These calculated values have been blurred a little, so none is exact

At the approximate r2SCAN level, the Ru interstitial carrying total charge +1 in cubic BN (unpaired electrons: 1) shows a migration energy (in all three dimensions) of 2.3 eV. According to approximate r2SCAN, O(i) in NiSi2 [Fm-3m] (fluorite-type) has a migration enthalpy (in all three dimensions) of 1.15 eV. At the approximate r2SCAN level, C on the O site paired with a O vacancy with charge -2 in Y2O3 [Ia-3] (bixbyite) (remark: At the highest saddle the closed shell isn't the lowest electronic state) shows a migration barrier (in all three dimensions) of 2.23 eV. At the approximate r2SCAN level, the interstitial Cu atom, q = +2 in tetragonal SrTiO3 (unpaired electrons: 1) shows an activation energy for migration (in all three dimensions) of 1.87 eV. At the approximate r2SCAN level, interstitial Co diffusion in ZrSiO4 [I41/amd] (zircon-type, charge +3) (remark: At the highest saddle the closed shell isn't the lowest electronic state; If the spin changes on the way, to 4 unpaired electrons, the barrier in r2SCAN could be as low as 1.07 eV; If the spin changes on the way, to 4 unpaired electrons, the barrier in HSE06 could be as low as 0.86 eV; If the spin changes on the way, to 2 unpaired electrons, the barrier in r2SCAN in the smaller cell could be as low as 1.23 eV) shows a long-range migration barrier (along [0 0 1]) of 1.72 eV. According to approximate r2SCAN, Ga atom at an interstitial site with charge +3 in monoclinic ZrO2 has a kinetic barrier to long-range diffusion (within the (1 0 0) plane) of 2.2 eV. According to approximate r2SCAN, interstitial Sb atoms in charge state +1 in LaAlO3 (rhombohedral) (remark: r2SCAN's barrier changed by -0.58 eV from the smaller supercell to the larger, so it may not be converged in the cell's size; The lowest form's or the saddle's largest moves, in the smaller cell and then in HSE06, add up to over 0.8 Å, so HSE06's value is less sure) has an activation energy for migration (in all three dimensions) of 1.74 eV. At the approximate r2SCAN level, C-site In with an adjacent C vacancy with charge +1 in diamond (remark: At the highest saddle the closed shell isn't the lowest electronic state) shows a long-range migration barrier (in all three dimensions) of 11.13 eV. According to approximate r2SCAN, As on the P site paired with a P vacancy [-1] in InP [F-43m] (zinc-blende) has a rate-limiting migration barrier (in all three dimensions) of 1.91 eV. At the approximate r2SCAN level, W on Zr moving with a neighbouring V_Zr in ZrN [Fm-3m] (rock-salt) (remark: The lowest form has the vacancy as far from the guest as the definition allows, so they may repel, and be kept together only by the definition) shows an energy barrier for diffusion (excluding formation) (in all three dimensions) of 4.27 eV. According to approximate r2SCAN, B migration by the interstitial mechanism in BeO [P63mc] (wurtzite, charge +3) (remark: r2SCAN's barrier changed by +0.32 eV from the smaller supercell to the larger, so it may not be converged in the cell's size) has an activation energy for migration (in all three dimensions) of 2.17 eV. According to approximate r2SCAN, Ar(i) in charge state 0 in YF3 [Pnma] (orthorhombic) (remark: In r2SCAN another form that isn't compact lies up to 0.2 eV below the one that the barrier counts from) has a long-range migration barrier (along [0 1 0]) of 0.08 eV. At the approximate r2SCAN level, interstitial vanadium diffusion in bixbyite indium oxide (triply positive, unpaired electrons: 2) shows a migration barrier (in all three dimensions) of 1.37 eV. At the approximate r2SCAN level, B_int with charge +3 in SiC [P63mc] (4H) shows a migration enthalpy (within the (0 0 1) plane) of 1.36 eV. At the approximate r2SCAN level, the -1 state of P on As moving with a neighbouring V_As in BAs (zinc-blende, unpaired electrons: 2) (remark: In r2SCAN the search met a form with two or more host atoms on other elements' sites, 4.1 eV under the path's top) shows a hopping barrier for long-range diffusion (in all three dimensions) of 6.2 eV. At the approximate r2SCAN level, the In interstitial carrying total charge +1 in Al2O3 [R-3c] (corundum) shows a migration energy (along [0 0 1]) of 1.52 eV. At the approximate r2SCAN level, substitutional W on the Nb sublattice diffusing with a Nb vacancy in Nb [Im-3m] (bcc) shows a rate-limiting migration barrier (in all three dimensions) of 1.25 eV. At the approximate HSE06 level, Mn migration by the interstitial mechanism in YOF [R-3m] (rhombohedral, charge +3, unpaired electrons: 4) (remark: r2SCAN's barrier changed by +0.32 eV from the smaller supercell to the larger, so it may not be converged in the cell's size; In r2SCAN a form with the displaced host atom further from the guest, or the host further rearranged, lies up to 0.4 eV below the lowest compact form; In r2SCAN the search met a form with two or more host atoms on other elements' sites, 2.9 eV under the path's top; The r2SCAN search in 96 sites also met a path whose top is at only about 2.0 eV; The lowest form's or the saddle's largest moves, in the smaller cell and then in HSE06, add up to over 0.8 Å, so HSE06's value is less sure) shows a rate-limiting migration barrier (within the (0 0 1) plane) of 2.65 eV. According to approximate r2SCAN, vacancy-mediated indium diffusion in HfO2 [Pca21] (polar orthorhombic, on Hf's site, paired with a vacancy of Hf, charge -5) (remark: The guest and the vacancy have formal charges of one sign, so they may repel, and be kept together only by the definition; The r2SCAN search in 96 sites also met a path whose top is at only about 2.2 eV) has an activation energy for migration (within the (0 1 0) plane) of 2.71 eV. According to approximate r2SCAN, the Ga_Ti-V_Ti pair in TiN (rock-salt) (remark: The lowest form has the vacancy as far from the guest as the definition allows, so they may repel, and be kept together only by the definition) has an activation energy for migration (in all three dimensions) of 3.6 eV. According to approximate r2SCAN, Se_Ge + V_Ge complex, q = -2 in Ge [Fd-3m] (diamond-cubic) has a hopping barrier for long-range diffusion (in all three dimensions) of 1.28 eV. At the approximate r2SCAN level, Al in interstitial configuration in the +3 charge state in ZnTe (zinc-blende) (remark: In r2SCAN a form with the displaced host atom further from the guest, or the host further rearranged, lies up to 0.5 eV below the lowest compact form) shows an energy barrier for diffusion (excluding formation) (in all three dimensions) of 0.64 eV. According to approximate HSE06, Ca in interstitial configuration, q = +2 in CdTe (zinc-blende) has a hopping barrier for long-range diffusion (in all three dimensions) of 0.8 eV. According to approximate r2SCAN, Ca on interstitial sites carrying total charge +2 in ZnO (wurtzite) (remark: In r2SCAN a form with the displaced host atom further from the guest, or the host further rearranged, lies up to 0.3 eV below the lowest compact form) has a rate-limiting migration barrier (within the (0 0 1) plane) of 0.56 eV. At the approximate HSE06 level, As_int(+1) in orthorhombic Si2N2O (remark: At the highest saddle the closed shell isn't the lowest electronic state; If the spin changes on the way, to 2 unpaired electrons, the barrier in r2SCAN could be as low as 0.53 eV; If the spin changes on the way, to 2 unpaired electrons, the barrier in HSE06 could be as low as 0.58 eV) shows a migration enthalpy (along [0 0 1]) of 1.36 eV. According to approximate r2SCAN, interstitially diffusing Co with charge 0 in MgO [Fm-3m] (rock-salt, unpaired electrons: 1) has a diffusion barrier (in all three dimensions) of 0.23 eV. At the approximate r2SCAN level, N atom at an interstitial site, q = -1 in TiO2 [I41/amd] (anatase) shows an activation energy for migration (within the (0 0 1) plane) of 2.41 eV. According to approximate HSE06, Fe on interstitial sites carrying total charge +3 in rutile GeO2 (unpaired electrons: 1) (remark: By the program's test, r2SCAN's top is a crossing of two electronic states, and not a smooth saddle; If the spin changes on the way, to 3 unpaired electrons, the barrier in r2SCAN in the smaller cell could be as low as 1.03 eV; If the spin changes on the way, to 5 unpaired electrons, the barrier in r2SCAN could be as low as 0.42 eV; In HSE06 the form with 5 unpaired electrons is 0.19 eV lower, and its own barrier is 0.32 eV) has a kinetic barrier to long-range diffusion (along [0 0 1]) of 1.91 eV. At the approximate HSE06 level, S_int carrying total charge -2 in bixbyite Sc2O3 (remark: In r2SCAN a form with the displaced host atom further from the guest, or the host further rearranged, lies up to 1.1 eV below the lowest compact form) shows a migration barrier (in all three dimensions) of 1.87 eV. According to approximate HSE06, interstitial Cl with charge +1 in bulk 2H-MoS2 has a migration energy (within the (0 0 1) plane) of 0.18 eV. According to approximate r2SCAN, Pd_i, q = 0 in zinc-blende AlAs (remark: The lowest form's or the saddle's largest moves, in the smaller cell and then in HSE06, add up to over 0.8 Å, so HSE06's value is less sure) has a migration enthalpy (in all three dimensions) of 0.08 eV.